a-Si<sub>0.84</sub>Sc<sub>0.1</sub>Mg<sub>0.06</sub>O<sub>1.89</sub> by ML-DFT-HSE06 (remark: a learned potential made the glass) => estimated band gap including tail states 5.83 eV
monolayer ZrS2 on CoSi2(110) by ML-r2SCAN+rVV10 => unrelaxed W<sub>sep</sub> 0.78 J/m²
NaBeBr4 in P-1 by ML-r2SCAN+rVV10 => heat of formation -1.09 eV atom⁻¹
In<sub>0.0625</sub>Ga<sub>0.9375</sub>As/AlAs<sub>0.6875</sub>P<sub>0.3125</sub> heterostructure grown on GaAs(110) by ML-HSE06+SOC (remark: this method failed a lab check) => valence-band edge of the first layer above that of the second layer 0.72 eV
hexagonal WC(10-10) on a rhombohedral RbErS<sub>2</sub>(10-14) substrate by ML-r2SCAN+rVV10 (remark: this method failed a lab check) => ideal work of separation 0.92 J/m²
amorphous SiO<sub>2</sub>/HfO<sub>2</sub> with a mixed-oxide dipole layer (75% Tb, 25% Nd) by ML-DFT-r2SCAN (remark: a learned potential made the glass; this method failed a lab check; the HfO2 is largely crystalline) => threshold voltage shift -0.461 V
Cr(110) on B-ended TaB2(0001) (aluminium diboride structure) by ML-r2SCAN+rVV10 (remark: this method failed a lab check) => ideal work of separation 4.60 J/m²
C<sub>3</sub>H<sub>8</sub>NNaO<sub>6</sub>S in P2<sub>1</sub>/c, No. 14, T = 300 K by ML-DFT-r2SCAN => κ<sub>lat</sub> without phonon-isotope scattering 1.26 W m⁻¹ K⁻¹
InAl<sub>3</sub>N<sub>4</sub> in P-43m, No. 215, antisite nitrogen on the aluminum sublattice (N<sub>Al</sub>), at the chemical potential limit most favorable to the defect by ML-r2SCAN with HSE06 band edges (remark: further charges may be stable) => formation energy with the Fermi level at midgap 8.21 eV
Zn0.75Cd0.25S0.5Te0.5/AlAs0.8125P0.1875 on GaAs(001) by ML-HSE06+SOC (remark: this method failed a lab check) => conduction-band edge of the second layer above that of the first layer -0.06 eV
FeAl<sub>2</sub>Ge in Pna2<sub>1</sub>, No. 33 by ML-DFT-r2SCAN => modulus of rigidity (G) 66 GPa
AlTiTaO<sub>6</sub> in Pnc2, No. 30 by ML-r2SCAN, quasi-harmonic to first order => mean linear thermal expansion coefficient at 300 K from r2SCAN 5.9 ppm/K
stack of two NiBr<sub>2</sub> monolayers by ML-r2SCAN+rVV10 (remark: this method failed a lab check) => W<sub>sep</sub> 0.220 J/m²
Cd<sub>2</sub>BeGaSi<sub>2</sub>As<sub>5</sub>S in P1, No. 1 by ML-HSEsol => ε<sub>∞</sub> 9.3
PbMg<sub>2</sub>GeN<sub>4</sub> (110) in Pmn2<sub>1</sub>, No. 31 by ML-DFT-r2SCAN => ionisation energy 4.91 eV
Ba<sub>2</sub>SiN<sub>2</sub> in Cmce, No. 64 by ML-DFT-r2SCAN => bulk modulus B 49.0 GPa
In3Ga2S5 in C2/m by ML-r2SCAN+rVV10 => average linear thermal expansion coefficient at 300 K 14.2 ppm/K
a-Al<sub>0.59</sub>Ti<sub>0.21</sub>Hf<sub>0.2</sub>O<sub>1.705</sub> by ML-r2SCAN+rVV10 (remark: a learned potential made the glass) => formation energy E<sub>f</sub> -3.35 eV atom⁻¹
amorphous La40Si39Sr21 oxynitride with 21% N by ML-DFT-r2SCAN (remark: a learned potential made the glass) => estimated band gap including tail states 3.13 eV
FeO<sub>2</sub> (110) in Pa-3, No. 205 by ML-r2SCAN+rVV10 => ionisation energy 6.68 eV
ZnPbSnGe in Cmcm, (041) surface by ML-DFT-r2SCAN => E<sub>vac</sub> − E<sub>F</sub> 4.14 eV
a-Al<sub>0.45</sub>Mg<sub>0.23</sub>Si<sub>0.17</sub>La<sub>0.15</sub>O<sub>1.47</sub> by an ML model of a learned potential => density 3.48 g/cm³
Pt<sub>3</sub>Al on ZrO<sub>2</sub> by ML-DFT-r2SCAN (remark: a learned potential made the glass; this method failed a lab check) => effective gate work function φ<sub>m</sub>,eff 4.77 eV
H<sub>2</sub>ZnSiS<sub>4</sub> in I-42m, No. 121, hydrogen-site vacancy (V<sub>H</sub>) by ML-DD-RSH-CAM (remark: further charges may be stable) => acceptor ionization energy (0/-) 1.92 eV